Surrogate-model predictions

2H-MoS2 in P63/mmc, Ti on Mo's site next to interstitial O / estimated hybrid DFT (HSE06) / binding energy of the complex for (Ti_Mo–Oᵢ)⁰ formed from Ti_Mo⁰ + Oᵢ⁰ (energy cost of separating the pair) 0.45 eV
C in Fd-3m, As on C's site next to interstitial Li / estimated hybrid DFT (HSE06) / binding energy of the complex for Fermi level at the conduction band minimum (energy cost of separating the pair) 3.06 eV
θ-alumina, Ga_Al–Ta_Al center / estimated hybrid DFT (HSE06) / binding energy of the complex for (Ga_Al–Ta_Al)⁺ formed from Ga_Al⁰ + Ta_Al⁺ (energy cost of separating the pair) 0.04 eV
baddeleyite-type hafnium oxide, K_Hf–Sc_Hf center / surrogate hybrid DFT (HSE06) / binding energy of the complex for (K_Hf–Sc_Hf)⁰ formed from K_Hf⁺ + Sc_Hf⁻ (energy cost of separating the pair) 0.87 eV
wurtzite beryllium oxide in P6₃mc, hexagonal, B_Be–Crᵢ center / ML-predicted hybrid DFT (HSE06) (remark: shallow levels aren't counted) / charge-state transition level (+/0) referenced to the VBM 6.73 eV
wurtzite gallium nitride in P6₃mc, hexagonal, Beᵢ–Beᵢ center / ML-predicted hybrid DFT (HSE06) / binding energy of the complex for (Beᵢ–Beᵢ)⁴⁺ formed from Beᵢ²⁺ + Beᵢ²⁺ (energy cost of separating the pair) -1.53 eV
β-Ga2O3 in C2/m, Al on Ga's site next to Na on Ga's site / ML-estimated hybrid DFT (HSE06) / binding energy of the complex for (Al_Ga–Na_Ga)⁰ formed from Al_Ga⁰ + Na_Ga⁰ (energy cost of separating the pair) 0.1 eV
ZrO2 in P42/nmc, Sc migration by the vacancy mechanism, tetragonal, on Zr's site, paired with a vacancy of Zr, charge -5 / ML-predicted DFT (r2SCAN) / migration barrier 3.02 eV
gallium antimonide in F4̄3m, cubic, Re diffusing interstitially, zinc-blende, -1 charge state / ML-DFT (r2SCAN) / migration barrier 1.04 eV
anatase titanium dioxide in I4₁/amd, tetragonal, Nb_Ti–Zr_Ti center / ML-estimated hybrid DFT (HSE06) / binding energy of the complex for neutral pair from neutral constituents (energy cost of separating the pair) -0.04 eV
bixbyite indium oxide, Se_O–Cᵢ center / estimated hybrid DFT (HSE06) (remark: shallow levels aren't counted) / charge-state transition level (2+/0) referenced to the VBM 2.33 eV
quartz-type germanium dioxide, In_Ge–Cuᵢ center / ML-hybrid DFT (HSE06) / binding energy of the complex for (In_Ge–Cuᵢ)²⁻ formed from In_Ge⁻ + Cuᵢ⁻ (energy cost of separating the pair) 0.02 eV
4H-silicon carbide in P6₃mc, hexagonal, Ag_C–Oᵢ center / ML-predicted hybrid DFT (HSE06) (remark: shallow levels aren't counted) / charge-state transition level (−/2−) referenced to the VBM 2.5 eV
zinc-blende GaAs in F-43m, B on Ga's site next to interstitial N / ML-predicted hybrid DFT (HSE06) / binding energy of the complex for (B_Ga–Nᵢ)⁺ formed from B_Ga⁰ + Nᵢ⁺ (energy cost of separating the pair) 0.62 eV
β-silicon nitride, Ag_Si–Sn_Si center / ML-estimated hybrid DFT (HSE06) / binding energy of the complex for neutral pair from neutral constituents (energy cost of separating the pair) 0.17 eV
zinc blende gallium phosphide, S_P–Sc_Ga center / ML-predicted hybrid DFT (HSE06) / binding energy of the complex for Fermi level at the valence band maximum (energy cost of separating the pair) 0.24 eV
HZO in Pc, monoclinic, Ga_Hf–Si_Zr center, atomically ordered alloy / ML-predicted hybrid DFT (HSE06) (remark: shallow levels aren't counted) / charge-state transition level (+/0) referenced to the VBM 0.8 eV
zinc-blende SiGe in F-43m, Mg on Si's site next to Zn on Ge's site, an ordered alloy / ML-predicted hybrid DFT (HSE06) / binding energy of the complex for neutral pair from neutral constituents (energy cost of separating the pair) 0.85 eV
h-boron nitride, Ca_B–Se_N center / ML-estimated hybrid DFT (HSE06) / binding energy of the complex for (Ca_B–Se_N)²⁺ formed from Ca_B⁺ + Se_N⁺ (energy cost of separating the pair) 0.76 eV
antiferrodistortive strontium titanate, Br_O–S_O center / estimated hybrid DFT (HSE06) / binding energy of the complex for (Br_O–S_O)⁺ formed from Br_O⁺ + S_O⁰ (energy cost of separating the pair) 0.03 eV
quartz (silica) in P3₂21, trigonal, Ga_O–Kᵢ center / ML-hybrid DFT (HSE06) / binding energy of the complex for (Ga_O–Kᵢ)³⁺ formed from Ga_O²⁺ + Kᵢ⁺ (energy cost of separating the pair) -0.55 eV
diamond cubic Si in Fd-3m, interstitial Ni next to interstitial Ni / ML-hybrid DFT (HSE06) / binding energy of the complex for (Niᵢ–Niᵢ)⁰ formed from Niᵢ⁰ + Niᵢ⁰ (energy cost of separating the pair) 0.12 eV
CuAu-I ordered InGaAs₂, P_In–Re_Ga center, atomically ordered alloy / ML-hybrid DFT (HSE06) / binding energy of the complex for (P_In–Re_Ga)²⁺ formed from P_In²⁺ + Re_Ga⁰ (energy cost of separating the pair) 0.15 eV
w-aluminum nitride, Al_N–I_N center / ML-predicted hybrid DFT (HSE06) (remark: shallow levels aren't counted) / charge-state transition level (4+/3+) referenced to the VBM 1.98 eV